ML-HSE06 predicts that Se on the Cd site in Cd2TeSe (P-4m2, No. 115) (remark: further charges may be stable) has a charge-state transition level (+/0) referenced to the VBM of 0.24 eV. ML-r²SCAN gives Fe67B20Nb13 amorphous alloy (remark: a learned potential made the glass) a ρ of 7.57 g/cc. ML-r²SCAN gives La5Bi10Sb3Ru6 (C2/m, No. 12) a plasma frequency ω_p of 2.09 eV. ML-r2SCAN+rVV10 gives Zr3Hf3O10S2 (F-43m, No. 216) a shear modulus μ of 108 GPa. ML-r²SCAN gives the GaYS3 (110) surface (Pnma, No. 62) (from the bulk band edges) an ionisation energy of 6.58 eV. ML-r2SCAN+U gives Ca2Mn2Si4O11(OH)4·2H2O (C2, No. 5) a shear modulus μ of 44.0 GPa. ML-HSE06 predicts that S-site Br in platinum(IV) sulfide (PtS2) (R-3m, No. 166) (remark: further charges may be stable) has a charge-state transition level (+/0) referenced to the VBM of 1.32 eV. ML-r²SCAN gives the MgErAsO (001) surface (P4/nmm, No. 129) (from the bulk band edges) (remark: 4f levels left out) an ionisation energy of 4.43 eV.